| Compound | Theory | Remark | n-type SBH [eV] |
|---|---|---|---|
| ZrIr3 on Ga2AsSb(110) | ML-r²SCAN with HSE06 band edges | this method failed a lab check | 0.1 |
| TaB2/6H-SiC(0001) interface | ML-r²SCAN with HSE06 band edges | this method failed a lab check | 0.1 |
| ScGa/3C-SiC(110) interface | ML-r²SCAN with HSE06 band edges | this method failed a lab check | 0.5 |
| BeCu on 3C-SiC(110) | ML-r²SCAN with HSE06 band edges | this method failed a lab check | 0.6 |
| Nb5Si3/InGaP2(110) interface | ML-r²SCAN with HSE06 band edges | this method failed a lab check | 0.8 |
| V5Si3 on 6H-SiC(000-1) | ML-r²SCAN with HSE06 band edges | this method failed a lab check | 1.3 |
| VNi3/H-terminated diamond(110) interface | ML-r²SCAN with HSE06 band edges | this method failed a lab check | 4.9 |
| Pd3Sn/c-BN(001) interface | ML-r²SCAN with HSE06 band edges | this method failed a lab check | 3.5 |
| MgCu2/diamond(110) interface | ML-r²SCAN with HSE06 band edges | this method failed a lab check | 4.1 |
| VNi2Ga on CdZnTe2(001) | ML-r²SCAN with HSE06 band edges | this method failed a lab check | 0.6 |
| PtGe/AlGaN2(10-10) interface | ML-r²SCAN with HSE06 band edges | this method failed a lab check | 2.0 |
| InP3/AlGaSb2(001) interface | ML-r²SCAN with HSE06 band edges | this method failed a lab check | 0.5 |